Estimated by a model fitted to DFT

Calculations on I4/mmm ZrH2(101) on Fm-3m ScS(100) with surrogate r²SCAN+rVV10 yield a work of separation of 0.98 J/m².

With surrogate r²SCAN+rVV10, we obtain for Fm-3m Ni(110) on Fm-3m TaC(100) a work of separation of 2.99 J/m².

Calculations on V₃B₂(110) [P4/mbm] on BaTiO₃(210) [P4mm] with surrogate r²SCAN+rVV10 (remark: this method failed a lab check: work of separation) yield a work of separation of 2.73 J/m².

With surrogate r²SCAN+rVV10, we obtain for Rh(111)/Mo₂C(111) (remark: this method has passed no lab check, and failed one on pairs that react) a work of separation of 4.14 J/m².

With surrogate r²SCAN+rVV10, we obtain for CoPt(100) [P4/mmm] on SrSn₂As₂(0001) [R-3m] a work of separation of 2.12 J/m².

Calculations on V₃Si(110) [Pm-3n] on KBr(110) [Fm-3m] with surrogate r²SCAN+rVV10 (remark: this method failed a lab check: work of separation) yield a work of separation of 0.91 J/m².

Calculations on HfIr₃(110) [Pm-3m] on ScPd₃(100) [Pm-3m] with surrogate r²SCAN+rVV10 yield a work of separation of 4.77 J/m².

With surrogate r²SCAN+rVV10, we obtain for P63/mmc C(0001) on P63/mmc Ru(10-10) a work of separation of 0.82 J/m².

Calculations on MoSi₂(110) [I4/mmm] on La₂O₂Te(103) [I4/mmm] with surrogate r²SCAN+rVV10 (remark: this method failed a lab check: work of separation) yield a work of separation of 1.35 J/m².

Calculations on HfH₂(101) [I4/mmm] on Dy(10-10) [P6₃/mmc] with surrogate r²SCAN+rVV10 yield a work of separation of 2.28 J/m².

Calculations on Pm-3n V3Si(110) on P4/mmm FePd(101) with surrogate r²SCAN+rVV10 yield a work of separation of 3.91 J/m².

With surrogate r²SCAN+rVV10, we obtain for C2/m Nb6C5(110) on Im-3m Ra(110) a work of separation of 1.59 J/m².

Calculations on MoB(001) [I4₁/amd] on TeO₂(101) [P4₁2₁2] with surrogate r²SCAN+rVV10 (remark: this method failed a lab check: work of separation) yield a work of separation of 1.2 J/m².

Calculations on P42/mbc SeO2(100) on I-42d SiO2(101) with surrogate r²SCAN+rVV10 yield a work of separation of 0.92 J/m².

Calculations on Pb(100) [Fm-3m] on YGa₂(0001) [P6/mmm] with surrogate r²SCAN+rVV10 yield a work of separation of 1.9 J/m².

Calculations on Au(100) [Fm-3m] on SrS₂(112) [I4/mcm] with surrogate r²SCAN+rVV10 (remark: this method failed a lab check: work of separation) yield a work of separation of 1.12 J/m².

With surrogate r²SCAN+rVV10, we obtain for Pt₃Si(11-1) [C2/m] on Sm(0001) [P6₃/mmc] a work of separation of 3.84 J/m².

With surrogate r²SCAN+rVV10, we obtain for Cmcm TiSi2(010) on P63/mmc MnBi(10-10) a work of separation of 1.75 J/m².

Calculations on MoO₂(101) [P4₂/mnm] on Cs₂O(0001) [R-3m] with surrogate r²SCAN+rVV10 (remark: this method failed a lab check: work of separation) yield a work of separation of 0.68 J/m².

With surrogate r²SCAN+rVV10, we obtain for RuIn₃(001) [P4₂/mnm] on PbTe(100) [Fm-3m] a work of separation of 0.91 J/m².

With surrogate r²SCAN+rVV10, we obtain for LiPb(10-11) [R-3m] on Fe₃Al₂Si₄(001) [Cmcm] a work of separation of 1.85 J/m².

Calculations on I4/mcm Zr2Ni(110) on Fm-3m PbSe(111) with surrogate r²SCAN+rVV10 (remark: this method failed a lab check: work of separation) yield a work of separation of 2.64 J/m².

Calculations on Nb₂AlC(0001) [P6₃/mmc] on Hf(0001) [P6₃/mmc] with surrogate r²SCAN+rVV10 yield a work of separation of 4.89 J/m².

With surrogate r²SCAN+rVV10, we obtain for Nb₅Se₄(110) [I4/m] on LaP(100) [Fm-3m] (remark: this method failed a lab check: work of separation) a work of separation of 0.88 J/m².